Machine-learning estimates, not calculations

Q: What does estimated r²SCAN+rVV10 give for CdSnAs<sub>2</sub> (110) with a CuAlS<sub>2</sub> (101) overlayer?
A: The ideal work of separation (W<sub>sep</sub>) is 0.72 J m⁻².

Q: What does estimated r²SCAN+rVV10 give for TiAl<sub>3</sub> (112) with a PrPt<sub>2</sub> (110) overlayer?
A: The ideal work of separation (W<sub>sep</sub>) is 3.32 J m⁻².

Q: What does estimated r²SCAN+rVV10 give for Nb<sub>5</sub>Si<sub>3</sub> (100) with a Ta<sub>3</sub>Al<sub>2</sub>C (100) overlayer?
A: The ideal work of separation (W<sub>sep</sub>) is 4.26 J m⁻².

Q: What does estimated r²SCAN+rVV10 give for Sm (0001) with a Hf<sub>5</sub>Ge<sub>3</sub> (10-10) overlayer?
A: The ideal work of separation (W<sub>sep</sub>) is 2.9 J m⁻².

Task: estimate the estimated r²SCAN+rVV10 result for SiSe<sub>2</sub> (010) with a Cr<sub>2</sub>AlC (10-10) overlayer (remark: this method failed a lab check: work of separation).
Answer: ideal work of separation (W<sub>sep</sub>) 0.81 J m⁻²

Task: estimate the estimated r²SCAN+rVV10 result for F-43m InAs(110) on I4/mmm Ba2ZrO4(001).
Answer: ideal work of separation (W<sub>sep</sub>) 0.57 J m⁻²

Task: estimate the estimated r²SCAN+rVV10 result for ZrCoBi (100) with a cubic TaN (100) overlayer (remark: this method failed a lab check: work of separation).
Answer: ideal work of separation (W<sub>sep</sub>) 2.3 J m⁻²

Q: What does estimated r²SCAN+rVV10 give for MgF<sub>2</sub> (101) with a HfS<sub>2</sub> (0001) overlayer?
A: The ideal work of separation (W<sub>sep</sub>) is 0.24 J m⁻².